Surrogate-model predictions

ML-predicted HSE gives Fe_i–O_As in c-boron arsenide a binding energy (energy cost of separating the pair) for Fermi energy at the conduction band edge of 1.21 eV.
estimated HSE gives Sc_i–B_Sc in cubic scandia a binding energy (energy cost of separating the pair) for (B_Sc-Sc_i)′ formed from B_Sc′ + Sc_i^{×} of 3.21 eV.
ML-estimated HSE predicts that v_Si–Pd_Si in β-silicon carbide has a binding energy (energy cost of separating the pair) for (Pd_Si-v_Si)′′ formed from Pd_Si′ + v_Si′ of 0.25 eV.
surrogate HSE predicts that Li_i–Sn_Zn in wurtzite zinc oxide has a binding energy (energy cost of separating the pair) for neutral defects of 0.06 eV.
ML-predicted HSE predicts that Pt_Ge–In_Ge in zinc-blende SiGe [F-43m] (ordered alloy) has a binding energy (energy cost of separating the pair) for Fermi energy at the valence band edge of 0.42 eV.
ML-estimated HSE gives N_O–Hf_Ti in anatase titanium dioxide [I41/amd] a binding energy (energy cost of separating the pair) for Fermi energy at mid-gap of -0.13 eV.
ML-estimated HSE predicts that N_i–F_i in calcium fluoride [Fm-3m] has a binding energy (energy cost of separating the pair) for (F_i-N_i)^{•} formed from F_i′ + N_i^{••} of 1.76 eV.
estimated HSE gives Co_i–S_Si in diamond cubic silicon [Fd-3m] a binding energy (energy cost of separating the pair) for (S_Si-Co_i)^{×} formed from S_Si^{×} + Co_i^{×} of 0.98 eV.
estimated HSE predicts that Sc on Hf's site next to interstitial N in monoclinic HfO2 [P21/c] has a binding energy (energy cost of separating the pair) for Fermi energy at the conduction band edge of -0.44 eV.
ML-HSE gives Cr_i–Sc_Zn in IGZO [P2/m] (ordered alloy) a binding energy (energy cost of separating the pair) for neutral defects of 0.25 eV.
estimated HSE gives F on O's site next to interstitial N in cubic Y2O3 [Ia-3] a binding energy (energy cost of separating the pair) for (F_O-N_i)′′ formed from F_O^{•} + N_i′′′ of 2.14 eV.
surrogate HSE predicts that Y_Hf–Cd_Zr in HZO [Pc] (ordered alloy) has a binding energy (energy cost of separating the pair) for (Cd_Zr-Y_Hf)^{×} formed from Cd_Zr^{×} + Y_Hf^{×} of 0.68 eV.
surrogate HSE predicts that O_i–S_C in cubic diamond (carbon) has a binding energy (energy cost of separating the pair) for Fermi energy at mid-gap of 3.27 eV.
estimated HSE gives O_i–Cu_i in corundum (aluminum oxide) a binding energy (energy cost of separating the pair) for (Cu_i-O_i)^{••} formed from Cu_i^{••} + O_i^{×} of 0.39 eV.
ML-predicted HSE gives Be_Ge–Al_Ge in rutile germania [P42/mnm] a binding energy (energy cost of separating the pair) for neutral defects of 0.86 eV.
surrogate HSE gives Si on N's site next to interstitial K in wurtzite AlN [P63mc] a binding energy (energy cost of separating the pair) for (Si_N-K_i)^{•••} formed from Si_N^{••} + K_i^{•} of -0.37 eV.